Estimated by a model fitted to DFT

Compound, Theory, Remark, Work of separation (WoS) [J/m^2]
Ni3Sn4(20-1)/Pt(110) junction, ML-r2SCAN+rVV10, -, 3.57
I4/mmm Pa(110) on Pmc21 InGaN2(010) [wurtzite (10-10)], ML-r2SCAN+rVV10, this method failed a lab check: work of separation, 3.89
Ti2O(10-10)/SrNb4O6(001) junction, ML-r2SCAN+rVV10, -, 2.64
CoGa(110)/CuAl2(211) junction, ML-r2SCAN+rVV10, -, 3.19